Surrogate-model predictions

{"compound": "4H-SiC", "space_group": "P6₃mc", "system": "Zn on the C site neighboring interstitial O", "method": "ML-estimated HSE06 hybrid DFT", "remark": "shallow levels aren't counted", "transition level above valence band (+1/0) [eV]": 0.74}
{"compound": "corundum (Al₂O₃)", "system": "C on the Al site neighboring Fe on the Al site", "method": "surrogate HSE06 hybrid DFT", "remark": "shallow levels aren't counted", "transition level above valence band (0/-1) [eV]": 4.96}
{"compound": "monoclinic HfO2", "space_group": "P21/c", "system": "As on O's site next to Mg on Hf's site", "method": "ML-estimated HSE06 hybrid DFT", "remark": "shallow levels aren't counted", "transition level above valence band (-1/-2) [eV]": 3.19}
{"compound": "α-quartz SiO₂", "system": "O vacancy neighboring interstitial Na", "method": "surrogate HSE06 hybrid DFT", "remark": "shallow levels aren't counted", "transition level above valence band (+3/+1) [eV]": 1.65}